According to ML-r2SCAN, KH3PO3F in P2_1/c, #14 has an electron band mass of 1.05 mₑ. At the ML-r2SCAN level, HfCoCuIn in F-43m, #216 shows a formation energy of -0.20 eV atom⁻¹. At the ML-HSE06 with spin–orbit coupling level, the GaP0.5625Sb0.4375–GaP0.6875Sb0.3125 heterointerface on Ge(110) (remark: this method failed a lab check) shows a band offset CBM(GaP0.6875Sb0.3125) − CBM(GaP0.5625Sb0.4375) of 0.09 eV. According to ML-r2SCAN+rVV10, the (001) surface of C6F6 in P2_1/c, #14 has a specific surface energy of 0.12 J/m². At the ML-r2SCAN level, Ca3P2 in R-3c, #167 shows a formation energy of -1.27 eV atom⁻¹. According to ML-HSE06, the F_Se defect in Cu2CdSiTe3Se in Cm, #8 (remark: further charges may be stable) has a trap level E_t − E_v (0/+) of 1.20 eV. At the ML-r2SCAN level, the (01-15) surface of CaZr3Se4 in R-3m, #166 shows a specific surface energy of 0.61 J/m². At the ML-r2SCAN level, MnNi2Al3 in Cmmm, #65 shows a free-carrier plasma frequency of 4.14 eV.